Rough figures, taken from calculations and perturbed at random

A-lanthana, complex of yttrium replacing lanthanum and strontium replacing lanthanum
functional: approximate hybrid DFT (HSE06)
binding energy (positive if they attract) (between neutral defects): 0.22 eV

4H-silicon carbide, complex of sulfur replacing carbon and beryllium replacing silicon
functional: approximate hybrid DFT (HSE06)
binding energy (positive if they attract) (between neutral defects): 7.1 eV

Y2O3 (space group Ia-3), Mg migration by the interstitial mechanism, bixbyite, charge +2
functional: approximate hybrid DFT (HSE06)
migration barrier (in all three dimensions): 1.31 eV

magnesia (space group Fm-3m, #225), complex of nitrogen replacing oxygen and gallium replacing magnesium
functional: approximate hybrid DFT (HSE06)
binding energy (positive if they attract) (Ga_Mg(+1) + N_O(+1) → Ga_Mg–N_O(+2)): -0.39 eV

ZrO2 (space group P21/c), Ru migration by the interstitial mechanism, monoclinic, charge +4, unpaired electrons: 2
functional: approximate hybrid DFT (HSE06)
migration barrier (along [1 0 1]): 2.4 eV

gallium(III) oxide (space group C2/m, #12), palladium interstitial migration, β-phase, q=+2
functional: approximate DFT (r2SCAN)
migration barrier (along [0 1 0]): 0.94 eV

monoclinic HfO2 (space group P21/c), Si on Hf's site next to Sr on Hf's site
functional: approximate hybrid DFT (HSE06)
remark: the host may rearrange around Si_Hf–Sr_Hf(0)
transition level above valence band (0/-2): 2.19 eV

BN (space group F-43m), C on N's site
functional: approximate hybrid DFT (HSE06)
transition level above valence band (+1/0): 0.33 eV

HZO (space group Pc, #7), platinum interstitial migration, ordered ferroelectric, q=0
functional: approximate DFT (r2SCAN)
migration barrier (along [1 0 0]): 1.02 eV

IGZO (space group P2/m, #10), complex of fluorine at an interstitial site and hafnium replacing indium, ordered alloy structure
functional: approximate hybrid DFT (HSE06)
remark: Hf_In–F_i can rearrange into a lower defect; F_i can rearrange into a lower defect
binding energy (positive if they attract) (Hf_In(+1) + F_i(-1) → Hf_In–F_i(0)): 0.44 eV

α-Al2O3 (space group R-3c), Ca on Al's site next to Ca on Al's site
functional: approximate hybrid DFT (HSE06)
remark: the host may rearrange around Ca_Al–Ca_Al(+2)
binding energy (positive if they attract) (Ca_Al(+1) + Ca_Al(+1) → Ca_Al–Ca_Al(+2)): 0.64 eV

titanium disilicide (space group Fddd, #70), diffusion of silicon-site arsenic via silicon vacancies, C54
functional: approximate DFT (r2SCAN)
migration barrier (along [3 -1 0]): 0.95 eV

CaF2 (space group Fm-3m), B migration by the interstitial mechanism, fluorite-type, charge +3
functional: approximate DFT (r2SCAN)
remark: 1 of the search's elastic bands or relaxations gave no result, which could hide a lower path
migration barrier (in all three dimensions): 0.96 eV

hafnon (hafnium orthosilicate), complex of titanium replacing hafnium and boron replacing silicon
functional: approximate hybrid DFT (HSE06)
binding energy (positive if they attract) (B_Si(-1) + Ti_Hf(0) → B_Si–Ti_Hf(-1)): 0.28 eV

diamond cubic silicon, complex of sulfur on a lattice site and indium on a lattice site
functional: approximate hybrid DFT (HSE06)
transition level above valence band (+1/0): 1.1 eV

bixbyite scandia, complex of hydrogen at an interstitial site and nitrogen replacing oxygen
functional: approximate hybrid DFT (HSE06)
remark: N_O–H_i(+5) may not be converged
binding energy (positive if they attract) (N_O(+4) + H_i(+1) → N_O–H_i(+5)): -0.94 eV

α-gallium(III) nitride, complex of fluorine replacing nitrogen and arsenic replacing nitrogen
functional: approximate hybrid DFT (HSE06)
binding energy (positive if they attract) (Fermi level at the valence band's top): 0.01 eV

cubic gallium antimonide, complex of a vacancy on the gallium sublattice and zinc replacing gallium
functional: approximate hybrid DFT (HSE06)
remark: the host may rearrange around Zn_Ga–v_Ga(0)
binding energy (positive if they attract) (between neutral defects): 0.89 eV

SiGe (space group F-43m, #216), vanadium interstitial migration, ordered zinc-blende, q=+2, unpaired electrons: 3
functional: approximate DFT (r2SCAN)
migration barrier (in all three dimensions): 1.31 eV

cubic boron arsenide, complex of antisite arsenic on the boron sublattice and antisite arsenic on the boron sublattice
functional: approximate hybrid DFT (HSE06)
transition level below conduction band (+2/+1): 1.7 eV

rutile stannic oxide (space group P4<sub>2</sub>/mnm, #136), complex of nitrogen replacing oxygen and nitrogen replacing oxygen
functional: approximate hybrid DFT (HSE06)
binding energy (positive if they attract) (N_O(0) + N_O(+3) → N_O–N_O(+3)): 3.28 eV

zirconium orthosilicate (space group I4<sub>1</sub>/amd, #141), complex of nitrogen replacing oxygen and nitrogen replacing oxygen
functional: approximate hybrid DFT (HSE06)
transition level above valence band (0/-2): 2.7 eV

carbon (space group Fd-3m, #227), antimony interstitial migration, diamond-cubic, q=+1, unpaired electrons: 2
functional: approximate hybrid DFT (HSE06)
remark: The final single points moved r2SCAN's barrier by +0.16 eV, so it depends on the k-points, or on which electronic state a run finds; If the spin changes on the way, to 0 unpaired electrons, the barrier in r2SCAN could be as low as 5.20 eV; If the spin changes on the way, to 0 unpaired electrons, the barrier in HSE06 could be as low as 5.27 eV
migration barrier (in all three dimensions): 6.96 eV

gold (space group Fm-3m, #225), diffusion of gold-site molybdenum via gold vacancies, fcc
functional: approximate DFT (r2SCAN)
migration barrier (in all three dimensions): 1.86 eV